Learned estimates of DFT results for materials that may not exist:

compound  space group  theory  spin polarization at EF [%]
Cu₄HfPd₃Zr₄  Cmcm  ML-r²SCAN  2